Cr2ScNaO8 (space group I-4m2, tetragonal) / ML-r2SCAN / conduction-band effective mass parallel to the ab plane: 1.29 m_e
AlAgBr4 (space group P-42c, tetragonal) / ML-r²SCAN+rVV10 / conduction-band effective mass parallel to the ab plane: 0.35 m_e
trigonal LiKSO4 / ML-r2SCAN / conduction-band effective mass parallel to the ab plane: 0.61 m_e
SnCaSeS (space group P63mc, hexagonal) / ML-r²SCAN+rVV10 / conduction-band effective mass parallel to the ab plane: 0.31 m_e
Y2Ba3O6 (space group I4/mmm, tetragonal) / ML-r²SCAN+U / conduction-band effective mass parallel to the ab plane: 0.81 m_e
Zn2Ge3O8 (space group R-3m, rhombohedral) / ML-r2SCAN / conduction-band effective mass parallel to the ab plane: 0.285 m_e
IrCr4Mg6Na6O24 (space group R-3, rhombohedral) / ML-r2SCAN / conduction-band effective mass parallel to the ab plane: 11.2 m_e
VMgLa2O6 (space group R-3, rhombohedral) / ML-r2SCAN / conduction-band effective mass parallel to the ab plane: 6.2 m_e